According to ML-r2SCAN meta-GGA, amorphous Si26.3Ti7.8O61.3N4.6 (remark: a learned potential made the glass) has an estimated gap with tail states of 2.7 eV.

According to ML-r2SCAN+D3, amorphous Si16Sb6Te63As15 (remark: a learned potential made the glass) has an estimated gap without tail states of 1.1 eV.

According to ML-r2SCAN+D3, amorphous Ge23Sb15S62 (remark: a learned potential made the glass) has an estimated gap without tail states of 2.2 eV.

At the ML-HSE06 hybrid DFT level, amorphous Si47La30Sc23 oxynitride with 27% N (remark: a learned potential made the glass) shows an estimated gap with tail states of 4.3 eV.

At the ML-HSE06 hybrid DFT level, amorphous Ge13Sb7Se80 (remark: a learned potential made the glass) shows an estimated gap without tail states of 2.1 eV.

At the ML-r2SCAN meta-GGA level, amorphous yttrium tantalum silicon oxide (Y0.4Ta0.3Si0.3O1.95) (remark: a learned potential made the glass) shows an estimated gap with tail states of 4.1 eV.

According to ML-HSE06 hybrid DFT, amorphous Ge31Sb20S24Te25 (remark: a learned potential made the glass) has an estimated gap without tail states of 1.5 eV.

At the ML-HSE06 hybrid DFT level, amorphous Ge46Ga15Sb9Se22Te8 (remark: a learned potential made the glass) shows an estimated gap without tail states of 1.6 eV.

According to ML-r2SCAN meta-GGA, amorphous S43Sc41Al16 oxide (remark: a learned potential made the glass) has an estimated gap with tail states of 4.1 eV.

According to ML-r2SCAN meta-GGA, amorphous Si38Al30La27Ta5 oxide (remark: a learned potential made the glass) has an estimated gap with tail states of 4.4 eV.

According to ML-r2SCAN meta-GGA, amorphous Si86Ta11Al3 oxynitride with 19% N (remark: a learned potential made the glass) has an estimated gap with tail states of 2.8 eV.

According to ML-r2SCAN+D3, amorphous Ge-Te-Sb-Si (23 at.% Te, 21 at.% Sb and 12 at.% Si, balance Ge) (remark: a learned potential made the glass) has an estimated gap without tail states of 1.1 eV.

According to ML-HSE06 hybrid DFT, amorphous Se-As-S (42 at.% As and 15 at.% S, balance Se) (remark: a learned potential made the glass) has an estimated gap without tail states of 2.3 eV.

According to ML-r2SCAN meta-GGA, amorphous Si66La17Al17 oxide (remark: a learned potential made the glass) has an estimated gap with tail states of 4.4 eV.

At the ML-r2SCAN meta-GGA level, amorphous lanthanum aluminum silicon oxide (La0.55Al0.27Si0.18O1.59) (remark: a learned potential made the glass) shows an estimated gap with tail states of 4.3 eV.

According to ML-r2SCAN meta-GGA, amorphous Si28.8Y7.2O55N9 (remark: a learned potential made the glass) has an estimated gap with tail states of 3.9 eV.